We used a machine-learned model to estimate what the named method would give for every value below; these are not calculations or measurements. Some random noise has been added.

Estimated segregation energy (dopant energy at the best interface site minus that inside the semiconductor) for the Au interstitial at the buried interface of ZrZn-covered Ge(110) (remark: an idealized interface) (ML-predicted r2SCAN): -2.32 eV.
In this work, the segregation energy (final minus initial energy as the dopant leaves the semiconductor interior for the best interface site) for the Y3Si5/Ge(110) interface with Sb occupying one Ge site (remark: an idealized interface) at the ML-predicted r2SCAN level is about -1.34 eV.
In the ML-predicted HSE06 description of an interstitial Mn atom in the first coordination shell of C at an interstitial site in hexagonal La2O3, the neutral-state binding energy is 4.7 eV.
When interstitial C at the buried interface of Zr5Ge3-covered Si(110) (remark: an idealized interface) is treated with ML-predicted r2SCAN, the dopant segregation energy (best interface site relative to the semiconductor interior, negative if the interface is preferred) is -2.8 eV.
For the film-substrate work of separation (including relaxation, with the impurity remaining on the surface where it is more stable) of W(110)/orthorhombic perovskite-type CaZrO3(001) with 6.5e14 atoms/cm² of Cl between film and substrate (remark: this method failed a lab check: a work of adhesion's change between two substrates), ML-predicted r2SCAN+rVV10 yields 0.41 J/m².
For the association energy (energy released on pairing, with all species neutral) for one vanadium atom in an interstitial position adjacent to Ca on the Si sublattice in SiGe (F-43m), the ML-predicted HSE06 value is about 1.92 eV.
The relaxed work of adhesion that ML-predicted r2SCAN assigns to Rh(001) on polar orthorhombic hafnia-type HfO2(100) with 1.2e15 Al atoms per square centimetre trapped beneath the film (remark: not checked against measurements) is 1.83 J/m².
With the ML-predicted r2SCAN functional, the work of separation for the Cr(110)-on-TaN(001) (rock salt structure) interface carrying N at 0.50 monolayer coverage (remark: not checked against measurements) works out to 3.2 J/m².
For W at an interstitial site trapped at the S monovacancy in bulk 2H-WS2 (remark: all defects neutral), the ML-predicted HSE06 pair binding energy is 2.1 eV.
Density functional theory with ML-predicted r2SCAN puts the dopant segregation energy for an interface between YH2 (relaxed from COD 9009050) and Si(001) containing one Sn atom in place of a host Si atom (remark: an idealized interface) at -0.1 eV.
